None of the values below was calculated or measured; each is a machine-learned estimate of what the named method would yield. Some random noise has been added.

The binding energy of the added interstitial obtained with ML-estimated HSE06 for Si containing the S interstitial attached to a vacancy decorated with three In on adjacent substitutional sites (remark: all defects neutral) is 4.3 eV.
The predicted sequential binding energy (energy with which the preformed neutral cluster holds one further neutral interstitial) for interstitial C bound to a monovacancy with two Sb substituted in its first shell in α-Ge, using ML-estimated HSE06, is 2.8 eV.
Result for the Al(Ge)-Cu(i) complex in diamond-cubic Ge (Fd-3m, cubic), ML-estimated HSE06 level, binding energy (positive if they attract) (between neutral defects): 1.5 eV.
Applied to a single W interstitial attached to the vacancy-dopant cluster Se3V in diamond-cubic Ge (remark: all defects neutral), ML-estimated HSE06 gives the stepwise interstitial binding energy as 1.8 eV.
Evaluating the capture energy (drop in energy on adding one neutral interstitial to the neutral cluster) for an extra N atom between lattice sites attached to the vacancy-dopant cluster As4V in Ge with ML-estimated HSE06 gives about 0.16 eV.
Going by ML-estimated HSE06, the association energy for neutral pair from neutral constituents (energy cost of separating the pair) for Ba on Ge's site next to Ni on Ge's site in diamond-cubic Ge (Fd-3m) should be 1.65 eV.
We report the ML-estimated HSE06 binding energy (positive if they attract) (between neutral defects) for a nearest-neighbor F_Si–S_Ge pair in zinc-blende Si0.5Ge0.5 (an ordered alloy) as 2.36 eV.
The interstitial trapping energy (energy before capture minus energy after, neutral charge states throughout) obtained with ML-estimated HSE06 for an interstitial Ru atom bound to a dopant-vacancy complex of composition Se4V in Ge is 1.3 eV.
The predicted binding energy (positive if they attract) (between neutral defects) for the Ca–Ca complex (Ca_Ge–Ca_Ge) in zinc-blende Si0.5Ge0.5 (F-43m, chemically ordered alloy), using ML-estimated HSE06, is about 1.8 eV.
For one Co atom in an interstitial position held at a cluster of one As substituted next to a vacancy in Ge (remark: all defects neutral), the interstitial trapping energy at the ML-estimated HSE06 level of theory is 3.4 eV.
For reference, the ML-estimated HSE06 binding energy (positive if they attract) (between neutral defects) for the hafnium–chlorine complex (Hf_{i}–Cl_{Ge}) in diamond-cubic Ge (Fd-3m, No. 227) is 2.4 eV.
